Surrogate-model predictions

crystal	theory	work of separation (WoS) [J/m2]
I4/mcm Ta<sub>2</sub>B(211) covered by Pm-3m TmAu(100)	ML-estimated r2SCAN+rVV10	3.34